Every entry in this file is a machine-learned estimate of what the listed functional would return, not a calculated or measured result. Some random noise has been added.

Evaluating the binding energy (neutral pair from neutral constituents, > 0 is attractive) for Bi on O's site next to interstitial Sc in wurtzite BeO (P63mc) with surrogate HSE06 gives about 3.01 eV.
The binding energy for neutral defects (positive means attraction) that surrogate HSE06 assigns to the complex formed by substitutional silicon on the oxygen site and the aluminum interstitial in rutile GeO2 (#136) is -0.03 eV.
For substitutional germanium on the zirconium site paired with substitutional nitrogen on the oxygen site in ordered Hf0.5Zr0.5O2 (Pc, chemically ordered alloy), we find the surrogate HSE06 binding energy (positive if they attract) (between neutral defects) to be about 0.6 eV.
As for the Na_{i}-Mo_{i} associate in C-type Sc2O3, the binding energy (positive if they attract) (between neutral defects) with surrogate HSE06 comes out at 0.1 eV.
Here the Eb (neutral defects, positive means attraction) for a vacancy–Na defect pair (VO–NaGe) in rutile GeO₂ is given by surrogate HSE06 as 5.5 eV.
Property: E$_{b}$ for neutral defects (positive if bound); system: the Bi-S pair ($\mathrm{Bi_{Cd}}$–$\mathrm{S_{i}}$) in cadmium(II) telluride (CdTe); surrogate HSE06 value: about 1.4 eV.
[surrogate HSE06] The binding energy for neutral defects (isolated defects minus complex) for a substitutional Bi impurity at the O site paired with interstitial Ta in ZrSiO₄ (#141) is 4.1 eV.
With exchange and correlation described by surrogate HSE06, the pairing energy for neutral defects (positive if bound) for a defect pair of Ga-site Ta and In-site vanadium in CuAu-type In0.5Ga0.5As (long-range-ordered alloy) is 0.5 eV.
Note that the surrogate HSE06 binding energy Eb for neutral pair from neutral constituents (> 0 is attractive) for Ptᵢ-P_Ti in tetragonal TiSrO₃ is 2.1 eV.
For the nearest-neighbour configuration of an empty Mo lattice site and boron occupying one Mo site in monolayer MoSe2 (remark: all defects neutral), we find the surrogate HSE06 pairwise binding energy to be 1.8 eV.
Question: For the Ruᵢ–P_O complex in rutile tin dioxide (No. 136), what is the binding energy E_b (> 0 is attractive) for neutral defects in surrogate HSE06? Answer: about 2.9 eV.
